Values estimated by a neural network for real and hypothetical materials (not first-principles results):

| crystal | functional | remark | bond length averaged over all bonds [angstrom] |
|---|---|---|---|
| amorphous Ge40Se21S39 | ML-r²SCAN+rVV10 | a learned potential made the glass | 2.321 |
| amorphous Ta81La8Bi7Hf4 oxide | ML-r²SCAN+rVV10 | a learned potential made the glass | 2.052 |
| glassy Te₆₀As₂₁Sb₁₉ | ML-r²SCAN+rVV10 | a learned potential made the glass | 2.787 |
| amorphous Co87Bi13 oxide | ML-r²SCAN+rVV10 | a learned potential made the glass | 2.059 |
| amorphous Si40B39P21 oxide | ML-r²SCAN+rVV10 | a learned potential made the glass | 1.517 |
| glassy Sb₄₃Te₄₁Al₁₆ | ML-r²SCAN+rVV10 | a learned potential made the glass | 2.771 |
| glassy HfO₂-SiO₂-Al₂O₃ (33.7 mol% SiO₂ and 12.4 mol% Al₂O₃, balance HfO₂) | ML-r²SCAN+rVV10 | a learned potential made the glass | 1.936 |
| amorphous Si66Ti21Ge13 oxide | ML-r²SCAN+rVV10 | a learned potential made the glass | 1.678 |
| glassy Si₀.₆₆Hf₀.₃₄OxNy (N/(N+O) = 0.85) | ML-r²SCAN+rVV10 | a learned potential made the glass | 1.912 |
| glassy Si₅₉Co₃₂N₉ (density 2.572 g/cm³) | ML-r²SCAN+rVV10 | a learned potential made the glass | 2.135 |
| glassy Te₈₁In₁₀Ga₉ | ML-r²SCAN+rVV10 | a learned potential made the glass | 2.808 |
| glassy Si₃₉Se₃₈Ge₂₃ | ML-r²SCAN+rVV10 | a learned potential made the glass | 2.380 |